Estimates for ideal, clean interfaces

{"formula": "film of cubic Ca (100) on hexagonal Hf5Ge3 (10-10)", "xc": "ML-estimated r²SCAN+rVV10", "work per unit area to separate the interface into two free surfaces [J m⁻²]": 1.88}
{"formula": "film of cementite-type Cr3C (001) on hexagonal Pt2Ge (10-10)", "xc": "ML-estimated r²SCAN+rVV10", "work per unit area to separate the interface into two free surfaces [J m⁻²]": 4.69}
{"formula": "Fm-3m Li2S(110) on P63/mmc CuScO2(11-22)", "xc": "ML-estimated r²SCAN+rVV10", "work per unit area to separate the interface into two free surfaces [J m⁻²]": 1.18}
{"formula": "R-3m Pt3Te4(0001) on P4/mbm Nb3Si2(110)", "xc": "ML-estimated r²SCAN+rVV10", "work per unit area to separate the interface into two free surfaces [J m⁻²]": 1.9}